Estimates, from a fitted model

Columns: ML-estimated tensile modulus [GPa]; ML-estimated heat conductivity [W/mK]; ML-estimated formation enthalpy [eV/atom]; ML-estimated melting point [K]
Sb9.69Sn2.31Ni4 | 105 17.9 -0.21 941
KLuTe2O8 | 104 3.05 -1.9 1481
EuGa3Ni2 | 120 18.0 -0.56 1315
Ga0.01Zn0.99 | 104 111 -0.07 686
FeB12 | 474 37.8 -0.12 1953
La0.81Sr0.19B6 | 301 68 -0.51 2931
YMn6Sn4.31Ge1.69 | 124 6.1 -0.27 1290
Ti0.31Ta0.69B2 | 577 71 -0.8 3355